Crystal; Space group; Theory; Predicted band gap [eV]
V8Pt; Fmmm; ML-r²SCAN; 0.00
Cd3AlAsS3; P3m1; ML-HSE06; 1.73